Surrogate-model predictions

GaN, complex formed by Te at the N position and P at the N position by surrogate HSE06 hybrid DFT -> binding energy of the complex (> 0 is attractive) for (P<sub>N</sub>-Te<sub>N</sub>)<sup>+2</sup> formed from P<sub>N</sub><sup>0</sup> + Te<sub>N</sub><sup>+2</sup> 0.4 eV
baddeleyite-type HfO<sub>2</sub>, complex formed by interstitial vanadium and Li at the Hf position by ML-HSE06 hybrid DFT -> binding energy of the complex (> 0 is attractive) for (Li<sub>Hf</sub>-vanadium<sub>i</sub>)<sup>-3</sup> formed from Li<sub>Hf</sub><sup>-3</sup> + vanadium<sub>i</sub><sup>0</sup> 0.89 eV
Ge, complex formed by interstitial Mn and B at a substitutional site by ML-estimated HSE06 hybrid DFT -> binding energy of the complex (> 0 is attractive) for neutral pair from neutral constituents 1.09 eV
Si, complex formed by interstitial Li and P at a substitutional site by surrogate HSE06 hybrid DFT -> binding energy of the complex (> 0 is attractive) for Fermi energy at mid-gap -0.55 eV